Output of a DFT surrogate.

ML-DFT-r2SCAN predicts that CeCrS3 (Pnma) (at 300 K) has an isochoric heat capacity of 1.91 MJ/(m³ K). ML-r2SCAN+U gives O8ScV3 (Cm) (at T = 300 K) an isochoric heat capacity of 2.51 MJ/(m³ K).